Estimates from a network trained on simulations (not first-principles results)

1. Ni2O2 (P63/mmc), Ni migration by the vacancy mechanism, charge: 1, path: the easiest: ML-HSE06 on a learned potential's paths migration barrier 1.57 eV
2. monolayer antimonene on Ag(100): ML-r2SCAN+rVV10 with HSE06 band edges (remark: this method failed a lab check) electron barrier 0.64 eV